## glassy Hf-Si-Al-Zr-O-N (cation ratio Hf:Si:Al:Zr = 32:30:21:17, N/(N+O) = 0.48)
ML-r2SCAN+rVV10 results
remark: a learned potential made the glass
formation energy relative to the pure elements: -2.40 eV atom⁻¹

## non-crystalline Te-Al-Ag-Ba (34 at.% Al, 21 at.% Ag and 7 at.% Ba, balance Te)
ML-r2SCAN+rVV10 results
remark: a learned potential made the glass
formation energy relative to the pure elements: -0.49 eV atom⁻¹

## amorphous Sb39Ag23Se16S22
ML-r2SCAN+rVV10 results
remark: a learned potential made the glass
formation energy relative to the pure elements: -0.07 eV atom⁻¹

## amorphous Co73Hf27 oxynitride with 15% N
ML-r2SCAN+rVV10 results
remark: a learned potential made the glass
formation energy relative to the pure elements: -2.14 eV atom⁻¹

## non-crystalline Si19Sr13.5Ba9.7O51.5N6.4
ML-r2SCAN+rVV10 results
remark: a learned potential made the glass
formation energy relative to the pure elements: -2.99 eV atom⁻¹

## non-crystalline Al-Co-N-Y (27 at.% Co, 16 at.% N and 15 at.% Y, balance Al, 2.307 g/cc)
ML-r2SCAN+rVV10 results
remark: a learned potential made the glass
formation energy relative to the pure elements: -0.51 eV atom⁻¹

## amorphous Sr15As27Se58
ML-r2SCAN+rVV10 results
remark: a learned potential made the glass
formation energy relative to the pure elements: -0.44 eV atom⁻¹

## non-crystalline Si0.079C0.921:H (11 at.% H, 2.568 g/cc)
ML-r2SCAN+rVV10 results
remark: a learned potential made the glass
formation energy relative to the pure elements: 0.50 eV atom⁻¹

## non-crystalline Ta-Lu-Ti-O (cation ratio Ta:Lu:Ti = 77:15:8)
ML-r2SCAN+rVV10 results
remark: a learned potential made the glass
formation energy relative to the pure elements: -3.16 eV atom⁻¹

## amorphous Ta81Si12Ti7 oxide
ML-r2SCAN+rVV10 results
remark: a learned potential made the glass
formation energy relative to the pure elements: -3.03 eV atom⁻¹

## non-crystalline zirconium titanium potassium oxide (Zr0.47Ti0.44K0.09O1.865)
ML-r2SCAN+rVV10 results
remark: a learned potential made the glass
formation energy relative to the pure elements: -3.46 eV atom⁻¹

## non-crystalline Ta-Zr-Ti-O (cation ratio Ta:Zr:Ti = 79:15:6)
ML-r2SCAN+rVV10 results
remark: a learned potential made the glass
formation energy relative to the pure elements: -3.13 eV atom⁻¹

## non-crystalline hafnium tellurium scandium oxide (Hf0.43Te0.42Sc0.15O1.925)
ML-r2SCAN+rVV10 results
remark: a learned potential made the glass
formation energy relative to the pure elements: -2.60 eV atom⁻¹

## a-W-Nb-Ta (35 at.% Nb and 27 at.% Ta, balance W)
ML-r2SCAN meta-GGA results
remark: a learned potential made the glass
formation energy relative to the pure elements: 0.26 eV atom⁻¹

## non-crystalline Te-Ge-Se-Si (24 at.% Ge, 23 at.% Se and 3 at.% Si, balance Te)
ML-r2SCAN+rVV10 results
remark: a learned potential made the glass
formation energy relative to the pure elements: -0.03 eV atom⁻¹

## non-crystalline IGZO (In:Zn:Ga = 45:29:26)
ML-r2SCAN+rVV10 results
remark: a learned potential made the glass
formation energy relative to the pure elements: -1.78 eV atom⁻¹

## amorphous Ga7In3Te90
ML-r2SCAN+rVV10 results
remark: a learned potential made the glass
formation energy relative to the pure elements: 0.02 eV atom⁻¹

## non-crystalline Co-Si-B-Ni (26 at.% Si, 23 at.% B and 14 at.% Ni, balance Co)
ML-r2SCAN meta-GGA results
remark: a learned potential made the glass
formation energy relative to the pure elements: -0.17 eV atom⁻¹

## amorphous S62Si18Hf10Al10 oxide
ML-r2SCAN+rVV10 results
remark: a learned potential made the glass
formation energy relative to the pure elements: -2.31 eV atom⁻¹

## non-crystalline Se-Ge-Te-Sb (14 at.% Ge, 10 at.% Te and 5 at.% Sb, balance Se)
ML-r2SCAN+rVV10 results
remark: a learned potential made the glass
formation energy relative to the pure elements: -0.06 eV atom⁻¹

## non-crystalline lanthanum boron silicon oxide (La0.46B0.43Si0.11O1.555)
ML-r2SCAN+rVV10 results
remark: a learned potential made the glass
formation energy relative to the pure elements: -3.27 eV atom⁻¹

## non-crystalline Zr20Sc9.8Y5.7Zn5.3O40.2N18.9
ML-r2SCAN+rVV10 results
remark: a learned potential made the glass
formation energy relative to the pure elements: -2.87 eV atom⁻¹

## non-crystalline In-Si-As-Te (30 at.% Si, 20 at.% As and 19 at.% Te, balance In)
ML-r2SCAN+rVV10 results
remark: a learned potential made the glass
formation energy relative to the pure elements: -0.08 eV atom⁻¹

## non-crystalline P-Sb (26 at.% Sb, balance P)
ML-r2SCAN+rVV10 results
remark: a learned potential made the glass
formation energy relative to the pure elements: 0.13 eV atom⁻¹